Within ML-r2SCAN, O$_5$SbV(100) (Pnma, No. 62) is found to have an ionisation energy of 8.77 eV. Within ML-r2SCAN, the (100) surface plane of barium bromide (BaBr$_2$) (P4$_2$/mnm, No. 136) is found to have an ionisation energy of 7.19 eV. Within ML-r2SCAN, the (01-12) surface of BaSr2Ga2P4 (R3m) is found to have an ionisation energy of 3.38 eV. Within ML-r2SCAN+rVV10, CInSTe(010) (Cc, No. 9) is found to have an ionisation energy of 5.12 eV.